{"formula": "Ga6Cd2S11", "sg": "C2", "xc": "ML-r2SCAN", "modulus of rigidity (G) [GPa]": 23.7}
{"formula": "Ga0.625Al0.375As/In0.6875Al0.3125As0.4375P0.5625 heterojunction, strained to InP (001)", "xc": "ML-HSE06 + SOC", "remark": "this method failed a lab check", "valence band offset of Al0.375Ga0.625As with respect to In0.6875Al0.3125As0.4375P0.5625 [eV]": 0.34}
{"formula": "arsenic sulfoiodide", "sg": "Pnma", "xc": "ML-r2SCAN+rVV10", "remark": "without LO-TO splitting", "top zone-centre optical mode [cm^-1]": 364}
{"formula": "cubic In2O3 (110)/cubic K2PtCl6 (111) heterojunction", "xc": "ML-r2SCAN+rVV10 with HSE06 band edges", "valence band offset of In2O3 with respect to K2PtCl6 [eV]": 0.92}
{"formula": "cubic Fe4N (110)/rhombohedral KLuS2 (0001) interface", "xc": "ML-r2SCAN+rVV10 with HSE06 band edges", "remark": "this method failed a lab check", "n-type Schottky barrier height [eV]": 1.95}
{"formula": "ordered Sr0.75Ca0.25F2", "sg": "I4/mmm", "xc": "ML-r2SCAN", "remark": "without LO-TO splitting", "top zone-centre optical mode [cm^-1]": 368}
{"formula": "ordered Sr0.5Ca0.5P", "sg": "P-62m", "case": "selenium substituting for phosphorus", "xc": "ML-r2SCAN+rVV10 with HSE06 band edges", "remark": "further charges may be stable", "(+/0) CTL above the VBM [eV]": 0.18}
{"formula": "AgMgInTe3", "sg": "Cm", "case": "Ag migration by the vacancy mechanism, charge: 1, path: the easiest", "xc": "ML-HSE06 on a learned potential's paths", "E_m [eV]": 0.75}
{"formula": "cubic ZnS (110)/rhombohedral Ge4As2Te7 (0001) heterojunction", "xc": "ML-r2SCAN+rVV10 with HSE06 band edges", "valence band offset of ZnS with respect to Ge4As2Te7 [eV]": -1.94}
{"formula": "Zr26Pd27Si27", "sg": "F-43m", "case": "neutral Si vacancy, Si-rich", "xc": "ML-r2SCAN", "energy of formation [eV]": 3.08}
{"formula": "La2TaY2", "sg": "Immm", "xc": "ML-r2SCAN", "B_0 [GPa]": 42.5}
{"formula": "MgCs2SiS4", "sg": "P2_1", "xc": "ML-r2SCAN+rVV10", "B_0 [GPa]": 21.0}